Estimated by a model fitted to DFT

HfO2 (Pca21), As migration by the vacancy mechanism, polar orthorhombic, on O's site, paired with a vacancy of O, charge -1
functional: estimated r²SCAN
migration barrier: 2.97 eV